These calculated values have been blurred a little, so none is exact

## W, Ga substituting W and migrating via a W vacancy, bcc
approximate r2SCAN results
migration enthalpy (in all three dimensions): 2.05 eV

## BN, interstitial Fe, q = +2, zinc-blende
approximate r2SCAN results
remark: At the highest saddle the closed shell isn't the lowest electronic state
migration barrier (in all three dimensions): 3.86 eV

## AlN, B_Al–V_Al complex [-3], wurtzite
approximate r2SCAN results
migration barrier (within the (0 0 1) plane): 1.9 eV

## GaP (F-43m), Si substituting Ga and migrating via a Ga vacancy in charge state -2, zinc-blende
approximate r2SCAN results
energy barrier for diffusion (excluding formation) (in all three dimensions): 2.41 eV

## Si (Fd-3m), migration of interstitial Ge, diamond-cubic, charge 0
approximate HSE06 results
diffusion barrier (in all three dimensions): 0.62 eV

## NiSi, Ge_Si–V_Si pair, orthorhombic
approximate r2SCAN results
migration barrier (along [0 1 0]): 1.22 eV

## zinc-blende ZnSe, interstitial Be in the +2 charge state
approximate r2SCAN results
migration barrier (in all three dimensions): 0.69 eV

## hcp Co, Mo_Co bound to a nearest-neighbour Co vacancy
approximate r2SCAN results
migration energy (in all three dimensions): 0.63 eV

## InGaZnO4 (P2/m), F migration by the interstitial mechanism, ordered crystalline, charge -1
approximate r2SCAN results
rate-limiting migration barrier (along [0 1 0]): 0.89 eV

## BeO (P63mc), iron migration by the interstitial mechanism, wurtzite, charge 0, unpaired electrons: 2
approximate HSE06 results
migration barrier (within the (0 0 1) plane): 0.13 eV

## Si2N2O (Cmc21), P migration by the interstitial mechanism, orthorhombic, charge +1
approximate r2SCAN results
diffusion barrier (along [0 0 1]): 1.15 eV

## Cu2O, interstitial Ni atom carrying total charge +1, cuprite, unpaired electrons: 1
approximate r2SCAN results
migration barrier (in all three dimensions): 0.32 eV

## YOF (R-3m), migration of interstitial In, rhombohedral, charge +3
approximate r2SCAN results
remark: r2SCAN's barrier changed by +0.36 eV from the smaller supercell to the larger, so it may not be converged in the cell's size; In r2SCAN the search met a form with two or more host atoms on other elements' sites, 3.2 eV under the path's top; The lowest form's or the saddle's largest moves, in the smaller cell and then in HSE06, add up to over 0.8 Å, so HSE06's value is less sure
energy barrier for diffusion (excluding formation) (within the (0 0 1) plane): 3.17 eV

## θ-Al2O3, Br(i)^-1
approximate r2SCAN results
remark: In r2SCAN a form with the displaced host atom further from the guest, or the host further rearranged, lies up to 0.5 eV below the lowest compact form
energy barrier for diffusion (excluding formation) (along [0 1 0]): 1.46 eV

## fluorite CaF2, Zn substituting Ca and migrating via a Ca vacancy [-2]
approximate r2SCAN results
migration enthalpy (in all three dimensions): 2.26 eV

## zinc-blende GaAs, interstitial Sn, q = +2
approximate r2SCAN results
hopping barrier for long-range diffusion (in all three dimensions): 1.03 eV

## anatase TiO2, +2 state of Ru on interstitial sites
approximate r2SCAN results
hopping barrier for long-range diffusion (in all three dimensions): 1.54 eV

## wurtzite ZnO, Ga_Zn-V_Zn pair with charge -1
approximate r2SCAN results
migration energy (within the (0 0 1) plane): 1.59 eV

## SnO2 (P42/mnm), migration of interstitial Sb, rutile, charge +5
approximate HSE06 results
remark: In r2SCAN a form with the displaced host atom further from the guest, or the host further rearranged, lies up to 0.4 eV below the lowest compact form
energy barrier for diffusion (excluding formation) (along [0 0 1]): 1.15 eV

## rutile GeO2, Y_Ge + V_Ge complex in charge state -5
approximate HSE06 results
remark: The guest and the vacancy have formal charges of one sign, so they may repel, and be kept together only by the definition
migration barrier (within the (1 1 0) plane): 2.91 eV

## SiC, Sn_Si–V_Si complex in the +1 charge state, 3C, unpaired electrons: 1
approximate HSE06 results
migration barrier (in all three dimensions): 7.94 eV

## Ge (Fd-3m), C on interstitial sites in charge state 0, diamond-cubic, unpaired electrons: 2
approximate r2SCAN results
migration barrier (in all three dimensions): 0.36 eV

## Si3N4 (P63/m), Sn interstitial in the +2 charge state, β-phase
approximate r2SCAN results
migration enthalpy (along [0 0 1]): 0.19 eV

## AlAs (F-43m), interstitial Ga diffusion, zinc-blende, charge +1
approximate r2SCAN results
migration barrier (in all three dimensions): 1.41 eV

## monoclinic HfO2, Ca in interstitial configuration carrying total charge +2
approximate HSE06 results
hopping barrier for long-range diffusion (within the (-1 0 2) plane): 2.3 eV

## hcp Ti, vacancy-mediated vanadium diffusion on the Ti sublattice
approximate r²SCAN results
remark: The search reached its limit of time before it had tried every likely hop, so a lower path is likelier than usual
ΔEm for 3D migration: 1.02 eV

## Y2O3 (Ia-3), +2 state of interstitially diffusing Pd, bixbyite, unpaired electrons: 2
approximate HSE06 results
remark: If the spin changes on the way, to 0 unpaired electrons, the barrier in r2SCAN could be as low as 1.27 eV; If the spin changes on the way, to 0 unpaired electrons, the barrier in HSE06 could be as low as 1.28 eV
migration energy (in all three dimensions): 2.03 eV

## orthorhombic YF3, interstitial H with charge +1
approximate HSE06 results
kinetic barrier to long-range diffusion (within the (0 1 0) plane): 0.09 eV

## ZrO2, +2 state of mobile interstitial Ta, monoclinic, unpaired electrons: 1
approximate r2SCAN results
long-range migration barrier (along [1 0 1]): 2.31 eV

## zinc-blende ZnTe, -1 state of the Ga_Zn-V_Zn pair
approximate r2SCAN results
rate-limiting migration barrier (in all three dimensions): 1.55 eV

## bcc Mo, Ni_Mo with a neighbouring V_Mo
approximate r2SCAN results
migration energy (in all three dimensions): 0.98 eV

## zinc-blende BAs, Ti(i) carrying total charge +1, unpaired electrons: 3
approximate HSE06 results
remark: If the spin changes on the way, to 1 unpaired electrons, the barrier in r2SCAN could be as low as 2.75 eV; If the spin changes on the way, to 1 unpaired electrons, the barrier in HSE06 could be as low as 2.76 eV
migration energy (in all three dimensions): 3.78 eV